Neural-network predictions for real and hypothetical materials (not calculations).

compound, symmetry, system, method, remark, result
NbCoGa, P-62m, (10-10) surface, ML-r2SCAN, -, workfunction 4.41 eV
La4Nd2Be3Fe6O21, P-421m, -, ML-r2SCAN, without LO-TO splitting, highest optical phonon frequency at Γ 855 cm-1
Ni2Rh3Pt8, P-1, -, ML-r2SCAN, -, predicted electronic band gap 0.00 eV
ThMo2Si2N (001) surface, P4/mmm, -, ML-r2SCAN, -, surface energy σ 1.70 J m⁻²
La2Ce2O7, Fd-3m, "neutral O vacancy, O-rich", ML-r2SCAN, -, formation enthalpy 4.56 eV
Y2Mn2O5, C2/m, -, ML-r2SCAN+U, without LO-TO splitting, highest optical phonon frequency at Γ 576 cm-1
Sb(0001) on Mo2N(001) (anti-anatase structure), -, -, ML-r2SCAN+rVV10, this method failed a lab check, work of separation W_sep 1.41 J m⁻²
P63/mmc Ta2GaC(0001) on I-42m NiSi3P4(100), -, -, ML-r2SCAN+rVV10, this method failed a lab check, work of separation W_sep 3.72 J m⁻²
KTa0.5Sb0.5O3/PbHfO3 on SrHfO3(001), -, -, an ML model of a dielectric-dependent hybrid with spin–orbit coupling, this method failed a lab check, VBO (first layer − the second layer) -1.09 eV
Pd2Ga3Ge, P-4m2, -, ML-r2SCAN, -, predicted electronic band gap 0.00 eV
Zn0.625Mg0.375S0.875Se0.125/Ge interface (substrate: Si0.75Ge0.25(001)), -, -, ML-HSE06 with spin–orbit coupling, this method failed a lab check, VBO (first layer − the second layer) -2.34 eV
BaBrCl, Pnma, (101) surface, ML-r2SCAN+rVV10, -, surface energy σ 0.40 J m⁻²
"rock-salt MgO(100) with a rhombohedral Ba3Nb2O8(01-12) overlayer, lattice match 2", -, -, ML-r2SCAN+rVV10 with HSE06 band edges, -, VBO (film − the substrate) -1.18 eV
GaAs0.25Sb0.75/In0.4375Al0.1875Ga0.375As0.4375Sb0.5625 interface (substrate: InP(001)), -, -, ML-HSE06 with spin–orbit coupling, this method failed a lab check, CBO (second layer − the first layer) -0.11 eV
Cd(0001) coating on C-terminated MoC(0001), -, -, ML-r2SCAN+rVV10, this method failed a lab check, work of separation W_sep 2.18 J m⁻²
ZrSiSe–MoSSe monolayer (S side down) interface, -, -, ML-r2SCAN+rVV10 with HSE06 band edges, this method failed a lab check, Schottky barrier height for electrons 0.64 eV
Th3InC2, P-4m2, -, ML-r2SCAN, -, predicted electronic band gap 0.00 eV
PtCuZnAl, F-43m, -, ML-r2SCAN, -, B0 170 GPa
double-layer AsI2, -, -, ML-r2SCAN+rVV10, this method failed a lab check, ideal work of separation 0.216 J m⁻²
orthorhombic YBO3(100) contacted by D03 LaMg3(110), -, -, ML-r2SCAN+rVV10 with HSE06 band edges, this method failed a lab check, Schottky barrier height for electrons 2.22 eV
MgHfN2, P63mc, (10-10) surface, ML-r2SCAN, -, valence band maximum below the vacuum level 4.54 eV
GaAs0.5625P0.4375/In0.375Ga0.625P on In0.25Ga0.75As(001), -, -, ML-HSE06 with spin–orbit coupling, this method failed a lab check, CBO (second layer − the first layer) 0.03 eV
CsAgB2Cl8, P-3, -, ML-r2SCAN+rVV10, -, CBM effective mass 0.69 m₀
CaSi(AsO4)2, C2/m, -, ML-r2SCAN, -, CBM effective mass 0.51 m₀